Predictions of a model fitted to DFT for materials that may not exist (not calculations)

- Ba7Ca5Mo4N16 in F-43m, neutral N vacancy, N-rich: ML-r2SCAN formation energy 2.54 eV
- Ag3TaS4 in C2/c, neutral Ta vacancy, Ta-rich: ML-r2SCAN formation energy 6.00 eV
- CeCrB4 in #55, neutral Cr vacancy defect (VCr), under chromium-rich conditions: ML-r2SCAN formation energy 2.96 eV
- KBa3Ca4Cu4Ta4O24 in #215, neutral O vacancy defect (VO), under oxygen-rich conditions: ML-r2SCAN formation energy 0.09 eV
- GdZr6ReO16 in #97, neutral O vacancy defect (VO), under oxygen-rich conditions: ML-r2SCAN formation energy 4.64 eV
- Na2SO4 in #70, neutral Na vacancy defect (VNa), under sodium-rich conditions: ML-r2SCAN formation energy 5.42 eV
- Y2Se3O12 in #60, neutral Se vacancy defect (VSe), under selenium-rich conditions: ML-r2SCAN formation energy 6.86 eV
- Ti5Al2C3 in R-3m, neutral C vacancy, C-rich: ML-r2SCAN formation energy 2.89 eV
- BaLa5Ga3 in P4, neutral Ba vacancy, Ba-rich: ML-r2SCAN formation energy 1.13 eV
- BaTiGe3O9 in Pbcn, neutral Ge vacancy, Ge-rich: ML-r2SCAN formation energy 8.96 eV
- NbNi3AsO8 in #10, neutral O vacancy defect (VO), under oxygen-rich conditions: ML-r2SCAN+U formation energy 3.19 eV
- RbY2BiAl2Ti2O12 in Cm, neutral O vacancy, O-rich: ML-r2SCAN+U formation energy 4.97 eV
- N in #166, neutral N vacancy (VN), under nitrogen-rich conditions: ML-r2SCAN+rVV10 formation energy 1.92 eV
- PdRh3 in Pm-3m, neutral Rh vacancy, Rh-rich: ML-r2SCAN formation energy 1.39 eV
- Sm2TeO6 in P42/mnm, neutral O vacancy, O-rich: ML-r2SCAN+U formation energy 3.28 eV
- VNi2 in #71, neutral vanadium vacancy defect (Va_{V}), under vanadium-rich conditions: ML-r2SCAN formation energy 2.96 eV